# Values estimated by a neural network for known or invented materials (not calculations)

Task: estimate the ML-r2SCAN result for TiY on an amorphous ZrO₂ substrate, with 7 interfacial O atoms per nm² (remark: a learned potential made the glass).
Answer: unrelaxed work of separation 3.95 J/m^2

Q: What does ML-r2SCAN give for largely disordered BeZr on amorphous Al2O3 (remark: a learned potential made the glass)?
A: The unrelaxed work of separation is 3.91 J/m^2.

Task: estimate the ML-r2SCAN result for largely disordered Re₃Lu on an amorphous HfSiO₄ substrate (remark: a learned potential made the glass).
Answer: unrelaxed work of separation 3.16 J/m^2

Task: estimate the ML-r2SCAN result for Re3Ta on amorphous Al2O3 with 4.5 O/nm² between them (remark: a learned potential made the glass).
Answer: unrelaxed work of separation 2.26 J/m^2

Q: What does ML-r2SCAN give for largely disordered Zn₃Nb on an amorphous HfO₂ substrate, with 4.5 interfacial O atoms per nm² (remark: a learned potential made the glass)?
A: The unrelaxed work of separation is 3.23 J/m^2.

Q: What does ML-r2SCAN give for Mo3Be on amorphous HfO2 (remark: a learned potential made the glass)?
A: The unrelaxed work of separation is 2.82 J/m^2.

Q: What does ML-r2SCAN give for CoV on an amorphous SiO₂ substrate (remark: a learned potential made the glass)?
A: The unrelaxed work of separation is 1.54 J/m^2.

Q: What does ML-r2SCAN give for crystalline ReZr on an amorphous HfO₂ substrate (remark: a learned potential made the glass)?
A: The unrelaxed work of separation is 3.96 J/m^2.

Q: What does ML-r2SCAN give for IrPd on an amorphous SiO₂ substrate (remark: a learned potential made the glass)?
A: The unrelaxed work of separation is 0.36 J/m^2.

Task: estimate the ML-r2SCAN result for Ba₃Al on an amorphous SiO₂ substrate (remark: a learned potential made the glass).
Answer: unrelaxed work of separation 2.75 J/m^2

Q: What does ML-r2SCAN give for BeTa on amorphous HfO2 with 7 O/nm² between them (remark: a learned potential made the glass)?
A: The unrelaxed work of separation is 2.95 J/m^2.

Task: estimate the ML-r2SCAN result for VRh on amorphous HfO2 (remark: a learned potential made the glass).
Answer: unrelaxed work of separation 2.84 J/m^2

Q: What does ML-r2SCAN give for largely disordered LaZr on an amorphous Al₂O₃ substrate, with 2 interfacial O atoms per nm² (remark: a learned potential made the glass)?
A: The unrelaxed work of separation is 3.60 J/m^2.

Q: What does ML-r2SCAN give for Ag₃Ti on an amorphous Al₂O₃ substrate (remark: a learned potential made the glass)?
A: The unrelaxed work of separation is 1.10 J/m^2.

Q: What does ML-r2SCAN give for largely disordered NiZr on amorphous HfSiO4 (remark: a learned potential made the glass)?
A: The unrelaxed work of separation is 2.91 J/m^2.

Q: What does ML-r2SCAN give for Co₃Al on an amorphous ZrO₂ substrate, with 2 interfacial O atoms per nm² (remark: a learned potential made the glass)?
A: The unrelaxed work of separation is 2.75 J/m^2.